Surrogate-model predictions

[estimated r2SCAN+rVV10] Fm-3m BaO(100)/C2/m AlNbO4(001): W_sep = 0.86 J/m2
[estimated r2SCAN+rVV10] VC(001)/Sr(001) interface (remark: this method has passed no lab check, and failed one on pairs that react): W_sep = 1.5 J/m2
[estimated r2SCAN+rVV10] I4/mmm Pt2Si(112) on I41/a SrWO4(001) (remark: this method failed a lab check: work of separation): W_sep = 0.49 J/m2
[estimated r2SCAN+rVV10] R-3m Sr3V2O8(0001) on P63/mmc GaS(0001): W_sep = 0.3 J/m2
[estimated r2SCAN+rVV10] Fd-3m MgCu2(111)/P6_3/mmc Re(10-11): W_sep = 4.15 J/m2
[estimated r2SCAN+rVV10] P-62m TaN(11-20)/P-6m2 ZrTe(10-10): W_sep = 0.4 J/m2
[estimated r2SCAN+rVV10] diamond-type C(001)/Ce(111) interface (remark: this method failed its lab check): W_sep = 3.73 J/m2
[estimated r2SCAN+rVV10] Im-3m Ta(110)/I4_1/a BaWO4(101) (remark: this method failed a lab check: work of separation): W_sep = 0.84 J/m2